Estimated by a model fitted to DFT

- 2H-molybdenum disulphide, $\mathrm{Si_{Mo}}$–$\mathrm{Mg_{Mo}}$: estimated HSE06 hybrid DFT (remark: shallow levels aren't counted) trap level E$_t$ − E$_v$ (0/1-) 0.29 eV